Estimates, from a fitted model

For each compound: ML-estimated Debye temperature [K]; ML-estimated Young's modulus E [GPa]
Mo4Mn2Te8: 164 51
Pd$_2$Y$_2$O$_7$: 503 236
AgInLu: 219 104
CoInNd: 241 89
Cu$_4$AgCa: 300 98
La3Pt3Sn4: 223 103
tetragonal SnWNd (space group #129): 220 111
trigonal Cu$_2$Ga$_3$ (space group #164): 317 103
In$_5$Se$_8$Au: 180 41.4
TaPdCo5: 416 267
Al$_2$Mg$_2$Se$_5$: 259 56
BaB$_2$P$_2$: 397 103
O$_3$Os: 381 275
HgLaSrO$_4$: 282 97
VTiTaAs: 379 226
Nb$_{9.07}$Fe$_{3.93}$: 384 208
AgFeSiV: 324 151
Al$_{12}$Os$_4$Ca: 410 191
LaGe2Ir3: 334 239
Ca1.04Gd0.96CoO4 (space group Cmce): 450 175
GdCo3Si2: 484 253
TlHo$_3$Cs$_2$S$_6$: 219 66
Cu$_5$Au$_8$: 212 99
Ti$_{2.43}$Ni$_2$Sn$_{0.57}$: 356 154